# Approximate values from a learned model for possibly hypothetical materials (not calculations)

FeMnOSe (P2₁/m), T = 300 K by ML-r2SCAN meta-GGA -> lattice thermal conductivity at a crystallite size of 100 nm 2.46 W m-1 K-1